Machine-learning estimates, not calculations

[estimated r²SCAN+rVV10] P42/mnm V8N(100) on I41/amd YSi2(001): W_sep = 4.01 J/m2
[estimated r²SCAN+rVV10] tetragonal SrMoO4(101) covered by hexagonal PtSb(10-10) (remark: this method failed a lab check: work of separation): W_sep = 0.32 J/m2
[estimated r²SCAN+rVV10] antifluorite Na2Te(110) covered by rhombohedral Zr3O(0001) (remark: this method failed a lab check: work of separation): W_sep = 1.13 J/m2
[estimated r²SCAN+rVV10] rutile RuO2(100) covered by cubic SrHg(110): W_sep = 2.59 J/m2